Machine-learning estimates, not calculations

Task: estimate the ML-r2SCAN+rVV10 result for Pd(111) grown on Zr(10-10).
Answer: work of separation (WoS) 5.05 J/m²

Q: What does ML-r2SCAN+rVV10 give for the RuAl(110)/WO2(111) interface (remark: this method has passed no lab check, and failed one on pairs that react)?
A: The interfacial cleavage energy is 2.29 J/m².

Task: estimate the ML-r2SCAN+rVV10 result for Sn(101) grown on Hf(10-11).
Answer: work of separation (WoS) 3.1 J/m²

Q: What does ML-r2SCAN+rVV10 give for TaSe3(001) grown on Y3Al5O12(110) (remark: this method failed a lab check: work of separation)?
A: The work of separation (WoS) is 0.77 J/m².

Task: estimate the ML-r2SCAN+rVV10 result for Hf3AlN(010) grown on hexagonal La(0001).
Answer: work of separation (WoS) 2.55 J/m²

Q: What does ML-r2SCAN+rVV10 give for Li2ZrF6(10-11) grown on MgBr2(0001)?
A: The work of separation (WoS) is 0.15 J/m².

Task: estimate the ML-r2SCAN+rVV10 result for I-42d AgAlTe2(103) on P63/mmc WS2(0001).
Answer: work of separation (WoS) 0.22 J/m²

Task: estimate the ML-r2SCAN+rVV10 result for TaSe3(001) grown on BaGeF6(01-12) (remark: this method failed a lab check: work of separation).
Answer: work of separation (WoS) 0.25 J/m²

Q: What does ML-r2SCAN+rVV10 give for Pb(111) grown on VB2(10-11)?
A: The work of separation (WoS) is 1.49 J/m².

Q: What does ML-r2SCAN+rVV10 give for Fd-3m ZnGa2O4(100) on F-43m SiC(100)?
A: The work of separation (WoS) is 5.38 J/m².

Task: estimate the ML-r2SCAN+rVV10 result for HfGe2(001) grown on AuZn(100).
Answer: work of separation (WoS) 2.21 J/m²

Q: What does ML-r2SCAN+rVV10 give for P6222 NbGe2(10-11) on P2/c YTaO4(001) (remark: this method failed a lab check: work of separation)?
A: The work of separation (WoS) is 1.14 J/m².